Estimates from a network trained on simulations for possibly hypothetical materials

We ran ML-r2SCAN+rVV10 on Sn(100) on Y2SiO5(−111) (X2 oxyorthosilicate structure) (remark: this method failed a lab check) and found that its work of separation W_sep is 0.7 J/m2.
When V₇O₁₅F₂ (No. 1) is calculated with ML-HSE, the estimated VBM–CBM gap is 1.7 eV.
We ran ML-HSE on an As dopant on a Se site in ordered MgTe₀.₅Se₀.₅ (No. 8) (remark: further charges may be stable) and found that its (0/+) defect level above the top of the valence band is 0.4 eV.
When monolayer HfSe₂ on a VS₂ electrode is calculated with ML-r2SCAN+rVV10, the unrelaxed separation energy per unit area is 0.3 J/m2.
We ran ML-r2SCAN+rVV10 on La₈VTe₇As₃W₂ (No. 186) and found that its free-carrier plasma frequency is 1.1 eV.
We ran ML-HSE on RaNi₂AsPO₈ (No. 11) and found that its estimated VBM–CBM gap is 5.0 eV.
When C₆H₄N₄O₂Zn (No. 19) is calculated with ML-r2SCAN+rVV10, the estimated VBM–CBM gap is 3.5 eV.
We ran ML-r2SCAN+rVV10 on the (001) surface of HgBe₂Te₃ (No. 119) (from the bulk band edges) and found that its ionization potential (IP) is 4.7 eV.
We ran ML-HSE on Co₃Al (No. 123) and found that its estimated VBM–CBM gap is 0.0 eV.
When interstitial N in elemental nitrogen (No. 227) is calculated with ML-HSE (remark: further charges may be stable), the (-/0) defect level above the top of the valence band is 4.5 eV.
We ran ML-GGA-PBEsol on Ti₈As₆Pd₃Pt₃ (No. 108) and found that its enthalpy of formation is -0.9 eV/atom.
When VAu2Pt6 (P1) is calculated with ML-r²SCAN, the enthalpy of formation is -0.2 eV/atom.
When a neutral Ca vacancy in Ca₂MgLaO₅ (No. 46) (Ca-rich) is calculated with ML-r2SCAN+U, the defect formation enthalpy ΔHf is 8.2 eV.
When β-gallia-type Ga₂O₃(010) covered by Re(0001) is calculated with ML-r2SCAN+rVV10 with HSE06 band edges, the n-type SBH is 0.9 eV.
We ran ML-r2SCAN+rVV10 on the (101) surface of RhMgCo₂ (No. 136) and found that its work function is 4.0 eV.
We ran ML-r²SCAN on Ag₃Hg (No. 38) and found that its enthalpy of formation is 0.0 eV/atom.
When the (101) surface of HfVNb (No. 63) is calculated with ML-r²SCAN, the work function is 3.8 eV.
When monolayer MoSe₂ on a Bi(0001) electrode is calculated with ML-r2SCAN+rVV10, the unrelaxed separation energy per unit area is 0.3 J/m2.
We ran ML-r²SCAN on Ca₂Y₂O₅ (No. 2) and found that its static k value is 15.
We ran ML-r²SCAN on Cs2Mo3O10 (Aea2) and found that its static k value is 9.
We ran ML-r2SCAN+rVV10 on Li3F2Cl (C2/c) and found that its CBM effective mass is 0.6 mₑ.
We ran ML-r²SCAN on CoTaPd2 (Pmmm) and found that its estimated VBM–CBM gap is 0.0 eV.
When the (001) surface of Sc₂Sn (No. 139) is calculated with ML-r²SCAN, the adsorption energy E_ads of Cl at the r2SCAN level is -2.2 eV.
We ran ML-r2SCAN+rVV10 on ordered Rb₀.₇₅Li₀.₂₅Zn₀.₅Cd₀.₅As (No. 9) and found that its valence-band hole effective mass is 0.5 mₑ.